{"formula": "IrO2(110)/1L-BiOI contact", "xc": "ML-r2SCAN+rVV10", "unrelaxed W_sep [J/m²]": 0.72}
{"formula": "InPSb (12.5% Sb)/InAsP (87.5% P) heterojunction, coherently strained to (001)-oriented InP", "xc": "ML-HSE06 with spin–orbit coupling", "remark": "this method failed a lab check", "ΔEc (second layer relative to the first layer) [eV]": 0.03}
{"formula": "glassy La0.62Zr0.38O1.69", "xc": "ML-DFT (r2SCAN)", "remark": "a learned potential made the glass", "total dielectric constant (electronic + ionic)": 25.3}
{"formula": "YTlO3", "sg": "P63cm", "case": "300 K", "xc": "ML-DFT (r2SCAN)", "κL (isotopically pure) [W/m·K]": 6.8}
{"formula": "PtRh5Nb2B", "sg": "Cm", "xc": "ML-r2SCAN, quasi-harmonic to first order", "mean linear thermal expansion coefficient at room temperature from r2SCAN [ppm/K]": 7.7}
{"formula": "VPd3 on GaN(0001)", "xc": "ML-DFT (r2SCAN)", "interface energy per unit area [J/m²]": 1.36}
{"formula": "glassy Mg0.38Hf0.36Si0.26OxNy (N/(N+O) = 0.5)", "xc": "ML-r2SCAN+rVV10", "remark": "a learned potential made the glass", "Young's modulus E [GPa]": 150}
{"formula": "t-HfO2(001) deposited on orthorhombic BaCu2S2(100)", "xc": "ML-r2SCAN+rVV10 with HSE06 band edges", "ΔEv (film relative to the substrate) [eV]": -3.81}
{"formula": "Ca0.5Pb0.5Zr0.5Hf0.5O3/PbSn0.25Ti0.75O3 heterojunction, coherently strained to (001)-oriented Sr0.5Pb0.5ZrO3", "xc": "an ML model of a dielectric-dependent hybrid with spin–orbit coupling", "remark": "this method failed a lab check", "ΔEc (second layer relative to the first layer) [eV]": -2.08}
{"formula": "IrBiYO6", "sg": "P-31c", "xc": "ML-DFT (r2SCAN)", "remark": "without LO-TO splitting", "ω_max(Γ) [cm^-1]": 665}
{"formula": "ordered Sb2Se2.25S0.75", "sg": "P-1", "case": "As_Se center", "xc": "an ML model of the study of a defect (r2SCAN+rVV10, against HSE06's band edges)", "remark": "further charges may be stable", "defect formation energy at mid-gap under the most favorable growth conditions [eV]": 0.51}
{"formula": "FeCu2Ca3O9", "sg": "P-3m1", "xc": "ML-DFT (r2SCAN)", "estimated bandgap [eV]": 0.00}
{"formula": "Zr5As", "sg": "Cmmm", "case": "(010) surface", "xc": "ML-DFT (r2SCAN)", "γ_surf [J/m²]": 1.45}
{"formula": "amorphous Hf60Si40 oxynitride with 39% N", "xc": "ML-r2SCAN with HSE06's shift", "remark": "a learned potential made the glass; this method failed a lab check", "estimated Tauc band gap [eV]": 3.91}
{"formula": "Cr3Si deposited on InAlP2(110)", "xc": "ML-DFT (r2SCAN)", "interface energy per unit area [J/m²]": 1.96}
{"formula": "Fe2CrDy2Si5", "sg": "R3m", "case": "(11-20) surface", "xc": "ML-DFT (r2SCAN)", "γ_surf [J/m²]": 1.56}